These calculated values have been blurred a little, so none is exact

Q: What does approximate HSE06 give for the Li-on-Zn substitution in the first coordination shell of Si occupying one Ga site in InGaZnO4 [P2/m] (an ordered alloy)?
A: The pair binding energy for a Fermi level at the valence band's top is -0.03 eV.

Q: What does approximate HSE06 give for the Si_i defect directly beside substitutional As on the Si site in silicon?
A: The E(+3/+1) − E_VBM is -0.1 eV.

Q: What does approximate HSE06 give for substitutional Hf on the Al site as a nearest neighbour of substitutional Cl on the O site in α-Al2O3 [R-3c] (remark: the host may rearrange around Cl_O–Hf_Al(-3); some electrons of Cl_O–Hf_Al(-3) may be the host's own; a lower state of Cl_O–Hf_Al(-3) may be missing; the host may rearrange around Cl_O(-1); some electrons of Hf_Al(-2) may be the host's own)?
A: The binding energy (positive if they attract) (Cl_O(-1) + Hf_Al(-2) → Cl_O–Hf_Al(-3)) is 2.22 eV.

Q: What does approximate HSE06 give for Mg occupying one Hf site and Si substituting for Hf side by side in HfZrO4 [Pc] (an ordered alloy) (remark: some electrons of Mg_Hf–Si_Hf(-4) may be the host's own; Mg_Hf–Si_Hf(-4) may not be converged)?
A: The transition level above valence band (-2/-4) is 5.35 eV.

Task: estimate the approximate HSE06 result for a single Ge atom replacing Zr adjacent to Cl on the O sublattice in monoclinic ZrO2.
Answer: transition level for +1/-1 relative to the VBM 4.06 eV

Task: estimate the approximate HSE06 result for the +3 state of Ru on interstitial sites in rutile SnO2 (unpaired electrons: 1) (remark: r2SCAN's barrier changed by -0.32 eV from the smaller supercell to the larger, so it may not be converged in the cell's size; If the spin changes on the way, to 3 unpaired electrons, the barrier in r2SCAN could be as low as 1.95 eV; If the spin changes on the way, to 3 unpaired electrons, the barrier in HSE06 could be as low as 2.03 eV).
Answer: migration barrier (along [1 -1 0]) 2.58 eV

Q: What does approximate r2SCAN give for Pt migration by the interstitial mechanism in LaAlO3 [R-3c] (rhombohedral, charge 0)?
A: The migration barrier (in all three dimensions) is 1.67 eV.

Q: What does approximate HSE06 give for the 1NN complex of a single W vacancy with the Re_W substitutional defect in 2H-WSe2?
A: The transition level for 0/-1 relative to the VBM is 0.36 eV.

Q: What does approximate HSE06 give for substitutional Hf on the Al site and the Li-on-Al substitution side by side in wurtzite AlN [P63mc] (remark: at or just beyond a band edge in HSE06)?
A: The ε(-1/-2) − E_V is 6.01 eV.

Q: What does approximate HSE06 give for the O_i defect paired with the N_C substitutional defect at nearest-neighbour distance in 4H-SiC [P63mc]?
A: The transition level above valence band (+1/-1) is 2.38 eV.

Q: What does approximate r2SCAN give for mobile interstitial F carrying total charge +1 in TiO2 (anatase) (remark: At the highest saddle the closed shell isn't the lowest electronic state)?
A: The migration barrier (within the (0 0 1) plane) is 2.67 eV.

Task: estimate the approximate HSE06 result for a single B atom replacing Si with B on the Si sublattice as its nearest neighbour in beta-Si3N4 [P63/m].
Answer: thermodynamic -1/-2 level above the valence band 1.57 eV

Q: What does approximate HSE06 give for a nearest-neighbor pair of a H_i interstitial and a vacant Ge site in quartz-type GeO2 (remark: v_Ge–H_i(-3) may not be converged; v_Ge–H_i can rearrange into a lower defect; v_Ge(-4) may not be converged; v_Ge can rearrange into a lower defect; the host may rearrange around H_i(-1))?
A: The binding energy (positive if they attract) (Fermi level at the conduction band's bottom) is 2.73 eV.

Q: What does approximate HSE06 give for substitutional Si on the Hf sublattice beside a N atom occupying an O site in hafnon (HfSiO4)?
A: The defect-pair binding energy for N_O(+1) + Si_Hf(0) → N_O–Si_Hf(+1) is 1.64 eV.

Q: What does approximate HSE06 give for the N_O substitutional defect immediately neighbouring Sr on the Hf sublattice in ferroelectric orthorhombic HfO2?
A: The complex binding energy for total charge +1 is 1.35 eV.

Task: estimate the approximate HSE06 result for the In_Ga-V_As pair in zinc-blende GaAs [F-43m] (remark: v_As can rearrange into a lower defect).
Answer: fixed-charge binding energy (q = +1) 0.23 eV

Q: What does approximate HSE06 give for the Br interstitial, q = -1 in zinc-blende ZnSe?
A: The hopping barrier for long-range diffusion (in all three dimensions) is 0.14 eV.

Q: What does approximate HSE06 give for W interstitial carrying total charge 0 in zinc-blende GaP (remark: If the spin changes on the way, to 2 unpaired electrons, the barrier in r2SCAN in the smaller cell could be as low as 2.00 eV; If the spin changes on the way, to 4 unpaired electrons, the barrier in r2SCAN could be as low as 1.76 eV; If the spin changes on the way, to 4 unpaired electrons, the barrier in HSE06 could be as low as 1.84 eV)?
A: The activation energy for migration (in all three dimensions) is 2.75 eV.

Task: estimate the approximate HSE06 result for B on C's site next to Sn on C's site in diamond.
Answer: binding energy of the neutral pair 1.39 eV

Q: What does approximate HSE06 give for F in place of one O atom paired with a F atom occupying an O site in rock-salt MgO?
A: The pair binding energy for a Fermi level at the conduction band's bottom is 0.64 eV.

Q: What does approximate HSE06 give for the nearest-neighbour configuration of one Sc atom in place of a host Ga atom and the C_N substitutional defect in wurtzite GaN?
A: The pair binding energy at total charge -1 is -0.4 eV.

Task: estimate the approximate r2SCAN result for vacancy-mediated P diffusion in CdTe [F-43m] (zinc-blende, on Te's site, paired with a vacancy of Te, charge +1).
Answer: hopping barrier for long-range diffusion (in all three dimensions) 1.53 eV

Q: What does approximate HSE06 give for the nearest-neighbour configuration of a single Al atom replacing Zn and the S vacancy in zinc-blende ZnS [F-43m]?
A: The +1/-1 level, VBM-referenced is 2.31 eV.

Q: What does approximate HSE06 give for the O_N-O_N complex in orthorhombic Si2N2O (remark: the host may rearrange around O_N–O_N(0))?
A: The binding energy of the neutral pair is 2.23 eV.